Estimates from a network trained on simulations for known or invented materials

Q: What does ML-r2SCAN, quasi-harmonic to first order give for SrMo2TeO9 (No. 4)?
A: The mean linear thermal expansion at 300 K by r2SCAN is 14.1 10⁻⁶/K.

Q: What does ML-r2SCAN, quasi-harmonic to first order give for K7Zr8Mg9 (R-3m)?
A: The mean linear thermal expansion at 300 K by r2SCAN is 21.0 10⁻⁶/K.

Q: What does ML-r2SCAN give for Co3B4W4Se15S (No. 186)?
A: The mean linear thermal expansion at 300 K is 7.7 ppm/K.

Task: estimate the ML-r2SCAN result for Y3ZrN4 (Cmmm).
Answer: mean linear thermal expansion at 300 K 7.6 ppm/K

Task: estimate the ML-r2SCAN, quasi-harmonic to first order result for MnRh2Cu (No. 123).
Answer: mean linear thermal expansion at 300 K by r2SCAN 11.2 10⁻⁶/K

Q: What does ML-r2SCAN give for Al7BP8 (No. 15)?
A: The mean linear thermal expansion at 300 K is 3.8 ppm/K.

Q: What does ML-r2SCAN give for LuMgCrS4 (No. 74)?
A: The mean linear thermal expansion at 300 K is 6.5 ppm/K.

Q: What does ML-r2SCAN give for ZrOs6Ge6 (Cm)?
A: The mean linear thermal expansion at 300 K is 6.5 ppm/K.

Q: What does ML-r2SCAN, quasi-harmonic to first order give for Ca6ZrO8 (No. 82)?
A: The mean linear thermal expansion at 300 K by r2SCAN is 11.0 10⁻⁶/K.

Task: estimate the ML-r2SCAN result for Ta2RuSi (P42/n).
Answer: mean linear thermal expansion at 300 K 5.9 ppm/K

Task: estimate the ML-r2SCAN, quasi-harmonic to first order result for ScCrH2N (No. 115).
Answer: mean linear thermal expansion at 300 K by r2SCAN 9.3 10⁻⁶/K

Task: estimate the ML-r2SCAN, quasi-harmonic to first order result for Ba2Lu2O4(O2) (No. 66).
Answer: mean linear thermal expansion at 300 K by r2SCAN 11.3 10⁻⁶/K